Estimated by a model fitted to DFT

ML-predicted r²SCAN+rVV10 run on bcc sodium(110) deposited on orthorhombic chrome carbide (001) finished: work of separation = 1.17 J/m²